Learned estimates of DFT results for possibly hypothetical materials

ML-r²SCAN+rVV10 with HSE06 band edges run on monoclinic BiSb7S12 in C2/m, No. 12, Zr substitutional on Bi, growth conditions giving the lowest defect formation energy (remark: further charges may be stable) finished: formation energy at the VBM for charge state -1 = 2.21 eV
ML-r²SCAN+U shifted to the HSE06 gap run on InMoO4 in C2/c finished: refractive index in the long-wavelength limit = 2.35
ML-r²SCAN+rVV10 and r²SCAN run on LiBaAs in P-6m2 finished: Fröhlich coupling constant α for holes = 1.15
ML-DFT-r2SCAN run on Zr6NbZnPd12 in R-3m finished: −ε′/ε″ (633 nm) = 0.00